# ML estimates

[ML-r2SCAN+rVV10] amorphous Sb-S-Te (33 at.% S and 23 at.% Te, balance Sb) (remark: a learned potential made the glass): density = 5.00 g/cm³
[ML-r2SCAN+rVV10] amorphous Hf47Al44Ta9 oxide (remark: a learned potential made the glass): density = 7.12 g/cm³
[ML-r2SCAN+rVV10] amorphous 77Al₂O₃-23SrO (mol%) (remark: a learned potential made the glass): density = 3.30 g/cm³
[ML-r2SCAN+rVV10] amorphous Hf35Ta27Ti24Nb14 oxide (remark: a learned potential made the glass): density = 6.98 g/cm³
[ML-r2SCAN+rVV10] amorphous SiAlBWON (27.6 at.% Si, 7 at.% Al, 2.3 at.% B, 1.9 at.% W, 33 at.% O and 28.1 at.% N) (remark: a learned potential made the glass): density = 3.05 g/cm³
[ML-r2SCAN+rVV10] amorphous Bi83Zr17 oxide (remark: a learned potential made the glass): density = 7.89 g/cm³
[ML-r2SCAN+rVV10] amorphous yttrium niobium magnesium titanium oxide (Nb/(Y+Nb+Mg+Ti) = 0.31, Mg/(Y+Nb+Mg+Ti) = 0.12, Ti/(Y+Nb+Mg+Ti) = 0.04) (remark: a learned potential made the glass): density = 4.98 g/cm³
[ML-r2SCAN+rVV10] amorphous SiBaON (26.4 at.% Si, 14.8 at.% Ba, 41.1 at.% O and 17.6 at.% N) (remark: a learned potential made the glass): density = 3.95 g/cm³
[ML-r2SCAN+rVV10] amorphous indium tin tungsten oxide (Sn/(In+Sn+W) = 0.3, W/(In+Sn+W) = 0.21) (remark: a learned potential made the glass): density = 6.82 g/cm³
[ML-r2SCAN+rVV10] amorphous HfSiON (33.2 at.% Hf, 5 at.% Si, 32.8 at.% O and 29.1 at.% N) (remark: a learned potential made the glass): density = 9.27 g/cm³
[ML-r2SCAN+rVV10] amorphous Se-Te (42 at.% Te, balance Se) (remark: a learned potential made the glass): density = 5.02 g/cm³
[ML-r2SCAN+rVV10] amorphous Ge-Sn-Te-Se (29 at.% Sn, 28 at.% Te and 6 at.% Se, balance Ge) (remark: a learned potential made the glass): density = 5.72 g/cm³
[ML-r2SCAN+rVV10] amorphous MgTiON (41.9 at.% Mg, 6.3 at.% Ti, 46.7 at.% O and 5.2 at.% N) (remark: a learned potential made the glass): density = 3.06 g/cm³
[ML-r2SCAN+rVV10] amorphous hafnium aluminum titanium zirconium oxide (Al/(Hf+Al+Ti+Zr) = 0.31, Ti/(Hf+Al+Ti+Zr) = 0.2, Zr/(Hf+Al+Ti+Zr) = 0.11) (remark: a learned potential made the glass): density = 6.32 g/cm³
[ML-r2SCAN+rVV10] amorphous Hf-Ge-Ti-O (cation ratio Hf:Ge:Ti = 54:38:8) (remark: a learned potential made the glass): density = 6.95 g/cm³
[ML-r2SCAN+rVV10] amorphous indium silicon tungsten zinc oxide (In0.77Si0.12W0.06Zn0.05O1.625) (remark: a learned potential made the glass): density = 6.38 g/cm³
[ML-r2SCAN+rVV10] amorphous HfYON (23.8 at.% Hf, 14.6 at.% Y, 46.3 at.% O and 15.4 at.% N) (remark: a learned potential made the glass): density = 7.98 g/cm³
[ML-r2SCAN+rVV10] amorphous Si-S-Sn (15 at.% S and 7 at.% Sn, balance Si) (remark: a learned potential made the glass): density = 3.20 g/cm³
[ML-r2SCAN+rVV10] amorphous Se-Te-Pd-Ge (39 at.% Te, 9 at.% Pd and 8 at.% Ge, balance Se) (remark: a learned potential made the glass): density = 5.10 g/cm³
[ML-DFT-r2SCAN] Co-Si-B glass (12 at.% Si and 8 at.% B, balance Co) (remark: a learned potential made the glass): density = 8.14 g/cm³
[ML-r2SCAN+rVV10] amorphous Ge71S15Te14 (remark: a learned potential made the glass): density = 4.91 g/cm³
[ML-r2SCAN+rVV10] amorphous titanium germanium niobium oxide (Ge/(Ti+Ge+Nb) = 0.19, Nb/(Ti+Ge+Nb) = 0.12) (remark: a learned potential made the glass): density = 4.05 g/cm³
[ML-r2SCAN+rVV10] amorphous IGTO (Sn:Ga:In = 55:36:9) (remark: a learned potential made the glass): density = 6.26 g/cm³
[ML-r2SCAN+rVV10] amorphous tantalum titanium silicon oxide (Ti/(Ta+Ti+Si) = 0.17, Si/(Ta+Ti+Si) = 0.11) (remark: a learned potential made the glass): density = 6.46 g/cm³
[ML-r2SCAN+rVV10] amorphous aluminum titanium hafnium oxide (Al0.76Ti0.2Hf0.04O1.62) (remark: a learned potential made the glass): density = 3.71 g/cm³
[ML-r2SCAN+rVV10] amorphous aluminum zirconium lanthanum oxide (Zr/(Al+Zr+La) = 0.3, La/(Al+Zr+La) = 0.16) (remark: a learned potential made the glass): density = 4.56 g/cm³
[ML-r2SCAN+rVV10] amorphous bismuth niobium oxide (Bi0.85Nb0.15O1.65) (remark: a learned potential made the glass): density = 7.90 g/cm³
[ML-r2SCAN+rVV10] amorphous Al55Si31Zr14 oxide (remark: a learned potential made the glass): density = 3.21 g/cm³
[ML-r2SCAN+rVV10] amorphous tin zirconium zinc oxide (Zr/(Sn+Zr+Zn) = 0.25, Zn/(Sn+Zr+Zn) = 0.03) (remark: a learned potential made the glass): density = 6.25 g/cm³
[ML-r2SCAN+rVV10] amorphous Te-Mo-Sb-Se (23 at.% Mo, 6 at.% Sb and 4 at.% Se, balance Te) (remark: a learned potential made the glass): density = 5.77 g/cm³
[ML-r2SCAN+rVV10] amorphous tantalum zirconium titanium oxide (Zr/(Ta+Zr+Ti) = 0.21, Ti/(Ta+Zr+Ti) = 0.16) (remark: a learned potential made the glass): density = 6.77 g/cm³
[ML-r2SCAN+rVV10] amorphous IGZO (In:Zn:Ga = 43:31:26) (remark: a learned potential made the glass): density = 6.13 g/cm³